Estimates for ideal, clean interfaces

estimated r2SCAN+rVV10 gives a tetragonal W2B(001)/tetragonal Pt2Si(112) junction an ideal work of separation of 4.57 J/m^2. estimated r2SCAN+rVV10 gives Im-3m Na(100) on Pm-3m TbMg(100) an ideal work of separation of 0.88 J/m^2.